Approximate values from a learned model (not calculations):

ML-DFT-r2SCAN gives monoclinic Al18Ni12Ta5V5 (Pm, #6) a B_0 of 163 GPa.
ML-DFT (LDA) gives trigonal HfNZr6 (P-31c, #163) a B_0 of 118 GPa.
ML-r2SCAN+U gives orthorhombic Fe3O12P3Zn (Imma, #74) a B_0 of 127 GPa.
ML-DFT-r2SCAN predicts that orthorhombic AsCaOSc (Pmma, #51) has a B_0 of 79 GPa.
ML-DFT-r2SCAN predicts that orthorhombic Cu2LaSn (Pmmn, #59) has a B_0 of 77 GPa.
ML-DFT-r2SCAN gives monoclinic Cu5Ni2Sb4Sn4 (C2/m, #12) a B_0 of 89 GPa.
ML-DFT-r2SCAN gives orthorhombic Ba2Ga3Sn (Fmmm, #69) a B_0 of 42.1 GPa.
ML-DFT-r2SCAN gives tetragonal Bi4Li2S3Se18Ta9 (P-4m2, #115) a B_0 of 56 GPa.
ML-DFT-r2SCAN predicts that tetragonal GdSn (P4/mmm, #123) has a B_0 of 65 GPa.
ML-r2SCAN+U predicts that cubic Ge3Mn2O8 (P4332, #212) has a B_0 of 149 GPa.
ML-DFT-r2SCAN predicts that ZrNb15Ge22 (Immm) has a B_0 of 161 GPa.
ML-DFT-r2SCAN gives hexagonal GeMg2ScY2 (P-62m, #189) a B_0 of 56 GPa.
ML-r2SCAN+rVV10 predicts that triclinic C2H12F6N6Zr (P-1, #2) has a B_0 of 21.1 GPa.
ML-r2SCAN+rVV10 predicts that triclinic Ag2As2Ca5K3RbSb4 (P1, #1) has a B_0 of 29.7 GPa.
ML-r2SCAN+U predicts that monoclinic GeNiO5Tl2 (Pc, #7) has a B_0 of 81 GPa.
ML-DFT-r2SCAN gives Ca2AgAsS (P-6m2) a B_0 of 59 GPa.
ML-DFT-r2SCAN predicts that Zr3AlO (P-6m2) has a B_0 of 138 GPa.
ML-DFT-r2SCAN predicts that LaMgNiSn2 (P4/nmm) has a B_0 of 73 GPa.
ML-r2SCAN+rVV10 predicts that monoclinic La3P10Sc12Te5 (Cm, #8) has a B_0 of 82 GPa.
ML-DFT-PBEsol predicts that Ca3Pt4Al7 (Immm) has a B_0 of 97 GPa.
ML-DFT-r2SCAN predicts that monoclinic LiO5RbSi2 (P21, #4) has a B_0 of 44.4 GPa.
ML-DFT-r2SCAN predicts that tetragonal Al2HfNbTi2 (P4mm, #99) has a B_0 of 126 GPa.
ML-r2SCAN+rVV10 predicts that monoclinic Al2BaSb4Sr2 (C2/m, #12) has a B_0 of 36.1 GPa.
ML-r2SCAN+U gives triclinic NiO7P2 (P-1, #2) a B_0 of 59 GPa.